# Learned estimates of DFT results for possibly hypothetical materials (not calculations)

[an ML model of an optimally tuned hybrid] rhombohedral C2 Ca1 N2 O2 (R3c): predicted band gap = 6.8 eV
[ML-r²SCAN] Sr3PtO6 (R-3): predicted band gap = 0.0 eV
[ML-HSE] cubic Pt1 S2 (Fd-3m), point defect Nb_Pt (remark: further charges may be stable): transition level above valence band (0/-1) = 1.8 eV
[ML-r2SCAN+rVV10] bilayer CrOBr (remark: this method failed a lab check): work of separation = 0.25 J/m²
[an ML model of a learned potential] amorphous Si63La21Ti16 oxide: density = 3.3 g/cm³
[ML-r²SCAN] tetragonal Er4 N1 Zr3 (I4/mmm) (remark: 4f levels left out): predicted band gap = 0.0 eV
[ML-r²SCAN] amorphous Sb30B12Te58 (remark: a learned potential made the glass): static dielectric constant = 33
[ML-r2SCAN+rVV10 with HSE06 band edges] P4/nmm ZrS(001) on I4/mmm Pr2O2Te(103) (remark: this method failed a lab check; 4f levels left out): electron barrier = 0.9 eV
[an ML model of a learned potential] amorphous SiO2–TiO2 (79 mol% SiO2, 21 mol% TiO2): density = 2.4 g/cm³
[ML-r²SCAN] monoclinic Ca2 Fe1 Sn2 (C2/m): plasma energy in r2SCAN = 1.0 eV
[ML-r²SCAN] (10-2) monoclinic C1 S3 Sc6 surface (P21/c): surface energy = 1.1 J/m2
[ML-r²SCAN] Pt3AuSn6 (R-3m): predicted band gap = 0.0 eV
[ML-r²SCAN] (100) orthorhombic Rh2 Te7 Ti1 surface (Pmmn): surface energy = 0.3 J/m2
[an ML model of a dielectric-dependent hybrid + SOC] PbZr0.25Sn0.75O3/KTa0.5Nb0.5O3 on YAlO3(001) (remark: this method failed a lab check): hole barrier from the first layer into the second = 0.9 eV
[ML-r2SCAN with HSE06 band edges] Zr5Ge3/CdTe(001) contact (remark: this method failed a lab check): electron barrier = 0.4 eV
[ML-r2SCAN+rVV10 with HSE06 band edges] Pm-3m Ca3SnO(100) on R-3c Al2O3(01-12): valence offset (film less substrate) = 5.8 eV
[ML-r²SCAN] monoclinic As7 Bi1 Cl8 F24 Rb8 (P2): hole mass = 9 m_e
[ML-r²SCAN] orthorhombic Al2 F8 K1 Na1 (Amm2): bulk modulus = 56 GPa
[ML-HSE] rhombohedral Au1 In11 Rb8 (R-3c): predicted band gap = 0.8 eV
[ML-DD-r2SCANH with spin-orbit coupling] monoclinic Ag2 Br5 Cu1 Na2 (P2/m): predicted band gap = 3.3 eV
[ML-r2SCAN+rVV10] triclinic C6H12CoN8O8 (P-1): energy of formation = -0.4 eV/atom
[ML-DFT-LDA] Sc2Ge2O7 (C2/m): energy of formation = -2.8 eV/atom
[ML-r2SCAN with HSE06 band edges] Ca5Au3/GaP(110) contact (remark: this method failed a lab check): electron barrier = 1.1 eV
[ML-r2SCAN with HSE06 band edges] monoclinic Al6 As16 Ca9 In2 Sr3 (P2/m), point defect Al_Ca (remark: further charges may be stable): transition level above valence band (+1/0) = 1.0 eV
[ML-r²SCAN] triclinic Co1 Li2 S2 Se2 Sn1 (P-1), point defect V_S^{×}, μ_S at the S-rich limit: defect formation energy = 2.1 eV
[ML-r2SCAN+rVV10] rhombohedral Sb (R-3m), dilute limit of In doping: heat of solution from its element = 0.1 eV
[ML-HSE] tetragonal Ge1 O12 Ta4 (I-4), point defect Sb_Ge (remark: further charges may be stable): transition level above valence band (+1/0) = 3.9 eV
[ML-r2SCAN with HSE06 band edges] orthorhombic Mg2 O4 Si1 (Imma), point defect Li_Mg (remark: further charges may be stable): transition level above valence band (0/-1) = 1.7 eV
[ML-r²SCAN] La6Rh2Ag (C2/m): plasma frequency = 2.5 eV
[ML-r2SCAN+rVV10] CuAu(101) on Sc2Si2O7(110) (thortveitite structure) (remark: this method failed a lab check): work of separation = 0.7 J/m²
[ML-r2SCAN+D3] amorphous Si12Sb10S78 (at.%) (remark: a learned potential made the glass): predicted gap without tail states = 2.1 eV
[ML-r²SCAN] rhombohedral Cd1 F3 Li1 (R-3): shear modulus = 22 GPa